Learned estimates of DFT results for real and hypothetical materials (not first-principles results):

Task: estimate the ML-r²SCAN and PBEsol+U result for monoclinic CdMgSeS (No. 5).
Answer: static permittivity 8.2

Q: What does ML-r²SCAN give for orthorhombic CaSeO4 (No. 62)?
A: The static permittivity is 9.1.

Task: estimate the ML-HSEsol result for monoclinic Ca2MgSe3 (No. 9).
Answer: static permittivity 8.5

Task: estimate the ML-r²SCAN result for monoclinic K6Sb4Se6O27 (No. 4).
Answer: static permittivity 11.3

Task: estimate the ML-r²SCAN result for SiN2 (Fdd2).
Answer: static permittivity 7.7

Task: estimate the ML-HSE result for tetragonal Al4InLi4CsGe5O20 (No. 81).
Answer: static permittivity 6.44

Task: estimate the ML-r²SCAN+U and PBEsol+U result for InPOS2 (C2/m).
Answer: static permittivity 17.2

Task: estimate the ML-r²SCANh result for ZnInSi3P4S (P212121).
Answer: static permittivity 10.9

Q: What does ML-r²SCAN and r²SCAN+rVV10 give for tetragonal CsHBr2 (No. 140)?
A: The static permittivity is 6.50.

Task: estimate the ML-r²SCAN+rVV10 and HSE06 result for triclinic CoLi6Ge2Se7 (No. 1).
Answer: static permittivity 8.1

Q: What does ML-r²SCAN+U and HSE06 give for orthorhombic TiAlSiO5 (No. 62)?
A: The static permittivity is 8.1.

Q: What does ML-r²SCAN and r²SCAN+rVV10 give for monoclinic Ca6TeSe2S3 (No. 12)?
A: The static permittivity is 11.3.

Task: estimate the ML-r²SCAN+U and HSE06 result for orthorhombic Cr2HPO3Cl2 (No. 62).
Answer: static permittivity 5.96

Q: What does ML-r²SCAN give for tetragonal Zn2SiS4 (No. 121)?
A: The static permittivity is 8.0.

Q: What does ML-r²SCAN and r²SCAN+rVV10 give for CsSmS2 (R-3m)?
A: The static permittivity is 12.2.

Q: What does ML-r²SCAN+U and HSE06 give for monoclinic ZnV5Al2O15 (No. 14)?
A: The static permittivity is 14.7.

Q: What does ML-r²SCAN+U and HSE06 give for monoclinic V2Co2O7 (No. 14)?
A: The static permittivity is 9.4.

Task: estimate the ML-r²SCAN result for Ra3Te2O9 (P63/mmc).
Answer: static permittivity 13.7

Q: What does ML-r²SCAN give for monoclinic MoCrO6 (No. 14)?
A: The static permittivity is 11.4.

Task: estimate the ML-r²SCAN+U+rVV10 and HSE06 result for monoclinic WSeCl3 (No. 15).
Answer: static permittivity 6.33

Task: estimate the ML-r²SCAN and PBEsol+U result for rhombohedral TiCo3GaSe8 (No. 160).
Answer: static permittivity 22.9

Task: estimate the ML-r²SCAN result for monoclinic K5Te2Mo4O18F3 (No. 5).
Answer: static permittivity 11.6

Q: What does ML-r²SCAN give for Rb2AsS3 (C2/m)?
A: The static permittivity is 6.16.

Task: estimate the ML-GGA-PBEsol result for TiSn2O4 (P42/mbc).
Answer: static permittivity 67

Task: estimate the ML-HSE result for C8H19NO8 (P-1).
Answer: static permittivity 4.35

Task: estimate the ML-r²SCAN result for BaCaAl4Ga4O14 (Cmcm).
Answer: static permittivity 8.8

Task: estimate the ML-r²SCAN+U and HSE06 result for trigonal Ni2Na14O9 (No. 147).
Answer: static permittivity 7.5

Task: estimate the ML-r²SCAN+U and HSE06 result for monoclinic VAlCa2O6 (No. 14).
Answer: static permittivity 46.2

Task: estimate the ML-r²SCAN result for cubic HfCa6O8 (No. 225).
Answer: static permittivity 12.4

Q: What does ML-r²SCAN and r²SCAN+rVV10 give for monoclinic HgBaOF2 (No. 12)?
A: The static permittivity is 9.1.

Task: estimate the ML-r²SCAN and r²SCAN+rVV10 result for trigonal Ge3Te2W2S6 (No. 156).
Answer: static permittivity 12.2

Task: estimate the ML-r²SCAN and r²SCAN+rVV10 result for rhombohedral In2CdS4 (No. 160).
Answer: static permittivity 12.5